Machine-learning estimates (not calculations):

Task: estimate the ML-HSE06 hybrid DFT result for tetragonal CrBaMoO₆ (P4₂nm, no. 102).
Answer: electronic permittivity 5.2

Q: What does ML-r2SCAN meta-GGA give for the (114) surface of W3Al4 (I4/mmm)?
A: The work function is 4.5 eV.

Q: What does ML-HSE06 hybrid DFT give for trigonal Nd₆Sn₄Bi₃O₈ (P3̄m1, no. 164) (remark: 4f levels left out)?
A: The estimated band gap is 0.0 eV.

Q: What does ML-r²SCAN+rVV10 give for amorphous Zn85Sn12Ga3 oxide (remark: a learned potential made the glass)?
A: The density is 5.8 g/cm³.

Q: What does ML-r²SCAN+rVV10 give for AgCSO₃F₃ in bilayer form (remark: this method failed a lab check)?
A: The work of separation is 0.15 J/m².

Q: What does ML-r2SCAN meta-GGA give for the (210) surface of SrMg4Ir (Pmma)?
A: The work function is 3.3 eV.

Q: What does ML-r²SCAN+rVV10 give for Fm-3m SrO(100) on I-42d CuGaSe2(110) (remark: this method failed a lab check)?
A: The work of separation is 0.6 J/m².

Task: estimate the ML-r²SCAN+rVV10 with HSE06 band edges result for a Mg(Y) center in rhombohedral YMg₃Bi₃ (R3̄, no. 148) (remark: further charges may be stable).
Answer: transition level above valence band (0/-1) 0.0 eV

Q: What does ML-HSE06 hybrid DFT give for a V(Ra) center in orthorhombic Ra₂PrInSe₅ (Cmc2₁, no. 36) (remark: further charges may be stable; 4f levels left out)?
A: The transition level above valence band (+1/0) is 0.4 eV.

Q: What does ML-r²SCAN+rVV10 give for a-Ti₂₄.₉La₄.₈Zr₄.₄O₆₅.₉ (remark: a learned potential made the glass)?
A: The formation energy is -3.5 eV/atom.

Q: What does ML-HSE06 hybrid DFT give for Al3GaGe4P4 (I4/mcm)?
A: The estimated band gap is 0.4 eV.

Q: What does ML-r2SCAN meta-GGA give for IrSn on Ge(111)?
A: The interface energy is 0.4 J/m².

Q: What does ML-r²SCAN+rVV10 give for F4̄3m InAs (110)/P3̄m1 Pr₂O₃ (0001) (remark: this method failed a lab check)?
A: The work of separation is 0.7 J/m².

Q: What does ML-r2SCAN meta-GGA give for monoclinic Mg₉Al₃Ag₁₅Pt (Pc, no. 7)?
A: The bulk modulus is 85 GPa.

Task: estimate the ML-r2SCAN meta-GGA result for the interface between NiSb and Ga₂AsSb (110).
Answer: interface energy 0.7 J/m²

Q: What does ML-r2SCAN meta-GGA give for a-Si₂₇.₈Ba₅.₂P₁.₇O₆₅.₂ (remark: a learned potential made the glass)?
A: The static dielectric constant is 5.7.

Task: estimate the ML-r2SCAN meta-GGA result for the (210) facet of orthorhombic CaRhSb (Pnma, no. 62).
Answer: surface energy 0.9 J/m²

Q: What does ML-r²SCAN+rVV10 give for CsNaHgS2 (P-3m1)?
A: The static dielectric constant is 6.4.

Q: What does ML-r2SCAN meta-GGA give for tetragonal Mg₄Pd₅Au₄ (I4/m, no. 87)?
A: The formation energy is -0.5 eV per atom.

Task: estimate the ML-r²SCAN+rVV10 result for tetragonal BaMg₂Ga₂N₄ (P4/m, no. 83).
Answer: estimated band gap 2.2 eV

Task: estimate the ML-r²SCAN+rVV10 result for monolayer ZrS3 on AuIn2(111).
Answer: unrelaxed work of separation 0.4 J/m²

Task: estimate the ML-r2SCAN meta-GGA result for monoclinic OMg₃Ru (P2₁/m, no. 11).
Answer: plasma frequency 3.0 eV

Task: estimate the ML-r²SCAN+rVV10 with HSE06 band edges result for a Sn(P) center in orthorhombic SiP₂ (Pbam, no. 55) (remark: further charges may be stable).
Answer: transition level above valence band (+1/0) 0.3 eV

Task: estimate the ML-r2SCAN meta-GGA result for the (001) surface of Ca2Cu7Ga3 (P2/m).
Answer: surface energy 1.2 J/m²